At the ML-r2SCAN+rVV10 level, Ba6AuC2 [C2/m] shows an elastic constant (C66) of 3.6 GPa.
According to ML-r2SCAN meta-GGA, Ho6Tl2C [Fm-3m] has a vibrational free energy (1000 K) of -507 meV/atom.